Estimates for ideal, clean interfaces

surrogate r²SCAN+rVV10 predicts that a bct In(001)/hexagonal Re(10-11) junction has a work per unit area to separate the interface into two free surfaces of 3.04 J/m^2. surrogate r²SCAN+rVV10 predicts that a tetragonal NbAs(103)/rhombohedral InF3(10-11) junction (remark: this method failed a lab check: work of separation) has a work per unit area to separate the interface into two free surfaces of 1.16 J/m^2. surrogate r²SCAN+rVV10 gives a B3 AlSb(110)/vacancy-ordered double perovskite Cs2ZrCl6(110) junction a work per unit area to separate the interface into two free surfaces of 0.19 J/m^2. surrogate r²SCAN+rVV10 predicts that Pm-3m Ti3AlN(110) on F-43m AgI(110) (remark: this method failed a lab check: work of separation) has a work per unit area to separate the interface into two free surfaces of 1.88 J/m^2. surrogate r²SCAN+rVV10 gives a cubic TaC(100)/full-Heusler Co2FeAl(110) junction a work per unit area to separate the interface into two free surfaces of 2.73 J/m^2. surrogate r²SCAN+rVV10 gives a cubic ZrRu(111)/trigonal InSiTe3(0001) junction (remark: this method failed a lab check: work of separation) a work per unit area to separate the interface into two free surfaces of 2.53 J/m^2. surrogate r²SCAN+rVV10 gives an orthorhombic ScSi(001)/TiSi2(111) [Fddd] junction a work per unit area to separate the interface into two free surfaces of 2.24 J/m^2. surrogate r²SCAN+rVV10 gives a D8m W5Si3(110)/MgCu2-type YNi2(100) junction a work per unit area to separate the interface into two free surfaces of 3.67 J/m^2. surrogate r²SCAN+rVV10 predicts that a body-centered cubic Na(100)/cubic ZrB12(100) junction has a work per unit area to separate the interface into two free surfaces of 1.5 J/m^2. surrogate r²SCAN+rVV10 predicts that an inverse perovskite Ti3InN(100)/hexagonal KSnAs(10-10) junction (remark: this method failed a lab check: work of separation) has a work per unit area to separate the interface into two free surfaces of 1.9 J/m^2. surrogate r²SCAN+rVV10 gives a trigonal TiTe2(0001)/C11b TaNi2(110) junction a work per unit area to separate the interface into two free surfaces of 1.7 J/m^2. surrogate r²SCAN+rVV10 gives Fd-3m LiZn(100) on P21/m Ir4Si5(001) a work per unit area to separate the interface into two free surfaces of 2.46 J/m^2. surrogate r²SCAN+rVV10 predicts that a monoclinic Pt5Se4(001)/hexagonal ZrB2(10-11) junction has a work per unit area to separate the interface into two free surfaces of 2.39 J/m^2. surrogate r²SCAN+rVV10 predicts that a cubic V3Si(100)/orthorhombic Ag3Sn(001) junction has a work per unit area to separate the interface into two free surfaces of 2.61 J/m^2. surrogate r²SCAN+rVV10 predicts that a rutile-type IrO2(110)/cubic Cu3Au(110) junction has a work per unit area to separate the interface into two free surfaces of 2.22 J/m^2. surrogate r²SCAN+rVV10 predicts that Fd-3m YRh2(100) on P63/mmc Lu(10-10) has a work per unit area to separate the interface into two free surfaces of 4.05 J/m^2. surrogate r²SCAN+rVV10 gives a cubic Nb3Ge(100)/cubic CsH(100) junction (remark: this method failed a lab check: work of separation) a work per unit area to separate the interface into two free surfaces of 1.06 J/m^2. surrogate r²SCAN+rVV10 predicts that a tetragonal CuAlSe2(101)/cubic Mg3P2(110) junction has a work per unit area to separate the interface into two free surfaces of 1.17 J/m^2. surrogate r²SCAN+rVV10 gives a CaF2-type NiSi2(111)/body-centered cubic K(111) junction a work per unit area to separate the interface into two free surfaces of 1.06 J/m^2. surrogate r²SCAN+rVV10 gives a trigonal HfSe2(0001)/orthorhombic Rb2S3(110) junction a work per unit area to separate the interface into two free surfaces of 0.28 J/m^2. surrogate r²SCAN+rVV10 predicts that Fm-3m YSe(100) on P63/mcm Sc5Si3(0001) has a work per unit area to separate the interface into two free surfaces of 1.51 J/m^2. surrogate r²SCAN+rVV10 predicts that a hexagonal Zr5Al3C(0001)/rhombohedral Bi2GeTe4(0001) junction (remark: this method failed a lab check: work of separation) has a work per unit area to separate the interface into two free surfaces of 1.92 J/m^2. surrogate r²SCAN+rVV10 predicts that a MgCu2-type ZrW2(111)/B1 HoS(100) junction has a work per unit area to separate the interface into two free surfaces of 2.46 J/m^2. surrogate r²SCAN+rVV10 predicts that a hexagonal Ti2AlC(0001)/cubic CoGa(110) junction has a work per unit area to separate the interface into two free surfaces of 4.48 J/m^2.